Machine-learning estimates, not calculations

NbP (101) [I4₁md] on a La₂O₃ (0001) [P3̄m1] substrate
functional: ML-r2SCAN+rVV10
remark: this method failed a lab check: work of separation
work of separation: 1.5 J m-2

Sr-terminated SrVO₃ (001) covered by AgMg (110)
functional: ML-r2SCAN+rVV10
remark: this method has passed no lab check, and failed one on pairs that react
work of separation: 1 J m-2

P63/mmc V2GaC(0001) on P-3m1 CaZn2As2(0001)
functional: ML-r2SCAN+rVV10
remark: this method failed a lab check: work of separation
work of separation: 2.6 J m-2

Im-3m Mo(111) on Pm-3m Cu3Au(111)
functional: ML-r2SCAN+rVV10
work of separation: 3.4 J m-2

Co (0001) [P6₃/mmc] on a LuRh₂ (111) [Fd3̄m] substrate
functional: ML-r2SCAN+rVV10
work of separation: 3.6 J m-2

Nb₂O₅ (001) [C2/c] on an Ag₂O (110) [Pn3̄m] substrate
functional: ML-r2SCAN+rVV10
work of separation: 0.7 J m-2

HfH₂ (101) [I4/mmm] on a MgGeP₂ (001) [I4̄2d] substrate
functional: ML-r2SCAN+rVV10
remark: this method failed a lab check: work of separation
work of separation: 2.2 J m-2

W (111) [Pm3̄n] on a Ni₂B (110) [I4/mcm] substrate
functional: ML-r2SCAN+rVV10
work of separation: 6.1 J m-2

Cu₂S (101) [P4₃2₁2] on a CaHBr (001) [P4/nmm] substrate
functional: ML-r2SCAN+rVV10
work of separation: 0.3 J m-2

PtSn₂ (110) [Fm3̄m] on a VH₂ (111) [Fm3̄m] substrate
functional: ML-r2SCAN+rVV10
work of separation: 1.2 J m-2

LuPd (100) [Pm3̄m] on a WO₃ (001) [P4/nmm] substrate
functional: ML-r2SCAN+rVV10
remark: this method failed a lab check: work of separation
work of separation: 2.6 J m-2

Os (101̄1) [P6₃/mmc] on a La (0001) [P6₃/mmc] substrate
functional: ML-r2SCAN+rVV10
work of separation: 4 J m-2

Mo₅Ge₃ (110) [I4/mcm] on a SiO₂ (011̄1) [P3₂21] substrate
functional: ML-r2SCAN+rVV10
remark: this method failed a lab check: work of separation
work of separation: 2 J m-2

HoMg (110) [Pm3̄m] on a Ca₂Al₂O₅ (010) [Ima2] substrate
functional: ML-r2SCAN+rVV10
remark: this method failed a lab check: work of separation
work of separation: 2.2 J m-2

Ir(001) on Y2Si2O7(111) (thortveitite structure)
functional: ML-r2SCAN+rVV10
remark: this method failed a lab check: a work of adhesion's change between two substrates
work of separation: 1.3 J m-2

Fm-3m Al(111) on Pm-3m YPt3(100)
functional: ML-r2SCAN+rVV10
work of separation: 4.5 J m-2

NiSi₂ (111) [Fm3̄m] on a BaS (100) [Fm3̄m] substrate
functional: ML-r2SCAN+rVV10
remark: this method failed a lab check: work of separation
work of separation: 0.6 J m-2

AlF₃ (101̄4) [R3̄c] on a CdS (112̄0) [P6₃mc] substrate
functional: ML-r2SCAN+rVV10
work of separation: 0.7 J m-2

P63/mmc Ru(10-11) on I4/mcm Nb5Si3(101)
functional: ML-r2SCAN+rVV10
work of separation: 5.4 J m-2

Fm-3m Co2FeAl(100) on I4/mmm Ba2SnO4(001)
functional: ML-r2SCAN+rVV10
remark: this method failed a lab check: work of separation
work of separation: 0.8 J m-2

MgS (100) [Fm3̄m] on a NdSe₂ (100) [P2₁/c] substrate
functional: ML-r2SCAN+rVV10
work of separation: 0.4 J m-2

PrHg (110) [Pm3̄m] on a NbSi₂ (101̄0) [P6₂22] substrate
functional: ML-r2SCAN+rVV10
work of separation: 2.5 J m-2

TaP (001) [I4₁md] on a Fe₂B (001) [I4/mcm] substrate
functional: ML-r2SCAN+rVV10
work of separation: 5.2 J m-2

I4/mmm NbGa3(101) on P213 PdGa(100)
functional: ML-r2SCAN+rVV10
work of separation: 2.6 J m-2